# Surrogate-model predictions for known or invented materials (not calculations)

- rhombohedral Sc₄Ru₃Mn in R3̄m: ML-DFT (r2SCAN) intraband plasma frequency 3.95 eV
- orthorhombic Rh₂Ga in Cmmm: ML-DFT (r2SCAN) intraband plasma frequency 4.42 eV
- BaLa3Zn4 in P4/mmm: ML-DFT (r2SCAN) intraband plasma frequency 3.50 eV
- monoclinic Mg₈PtGe₂ in C2/m: ML-DFT (r2SCAN) intraband plasma frequency 3.63 eV
- Ni2Rh6Sn in C2/m: ML-DFT (r2SCAN) intraband plasma frequency 3.44 eV
- monoclinic HfTi₃Rh₂S₈ in C2/m: ML-DFT (r2SCAN) intraband plasma frequency 2.15 eV
- Ti3Os2Pt in P4/mmm: ML-DFT (r2SCAN) intraband plasma frequency 4.40 eV
- orthorhombic PdCu₁₄Si in Amm2: ML-DFT (r2SCAN) intraband plasma frequency 5.60 eV